Estimates only: a machine-learned model predicted what each named method would give, and no value below is a calculation or measurement. Some random noise has been added.

For a system consisting of Cu (111) bonded to rock salt-structured CaO (001) with 13.8 atoms/nm² of B in between (remark: this method failed a lab check: a work of adhesion's change between two substrates), the ML-predicted r2SCAN+rVV10 relaxed separation work is about 1.4 J m⁻².
For the relaxed separation work of the NiAl (110)/N-ended ε-Fe2N-structured Ta2N (-12-11) interface with C at 0.19 monolayer coverage (remark: this method has passed no lab check, and failed one on pairs that react), ML-predicted r2SCAN+rVV10 yields 2.8 J m⁻².
If ML-predicted DFT (r2SCAN) is used for Au (001) on lithium metasilicate-structured Li2SiO3 (100) with 7.0e14 atoms/cm² of H trapped beneath the film (remark: not checked against measurements), the resulting work of separation (relaxed separated slabs minus the joined interface, per unit area, with the impurity on its preferred side) is 0.0 J m⁻².
In this work, the relaxed interfacial work of separation for Hf-ended aluminium diboride-structured HfB2 (0001) covered first with 1 ML of Cl and then with Ca (001) (remark: this method has passed no lab check, and failed one on pairs that react) at the ML-predicted r2SCAN+rVV10 level is 1.2 J m⁻².
Note that the ML-predicted r2SCAN+rVV10 relaxed work of separation (impurity left on the energetically preferred surface) for TiAl (101) deposited over 7.9e14 atoms/cm² of Ti on HfO2 (001) (tetragonal zirconia type) (remark: this method failed a lab check: a work of adhesion's change between two substrates) is 2.9 J m⁻².
In this work, the relaxed separation work for W (110) on rock salt-structured NbC (110) with 8.2e14 atoms/cm² of Mn between them (remark: not checked against measurements) at the ML-predicted DFT (r2SCAN) level is about 5.08 J m⁻².
At the ML-predicted DFT (r2SCAN) level, the separation energy per unit area (after relaxation, impurity kept on the side that minimizes the energy) for Re (0001) on Si3N4 (0001) (β-silicon nitride type) with 2.0 atoms/nm² of Cl trapped beneath the film (remark: not checked against measurements) is about 2.34 J m⁻².
Applied to an overlayer of Sn (100) on Ga2O3 (100) (β-gallia type) with a sheet density of 7.3e14 Cl atoms per cm² at the buried interface (remark: not checked against measurements), ML-predicted DFT (r2SCAN) gives the relaxed work of separation as about 0.12 J m⁻².
In the case of the Pb (001)/TiO2-ended cubic perovskite-structured SrTiO3 (001) interface after the addition of 1.2e15 atoms/cm² of N (remark: not checked against measurements), the interfacial work of separation from ML-predicted DFT (r2SCAN) is about 0.04 J m⁻².
